Surrogate-model predictions

C2/m CuNbO3(110) on F-43m YNiBi(110) by ML-r²SCAN+rVV10 -> work of interfacial separation 1.46 J/m^2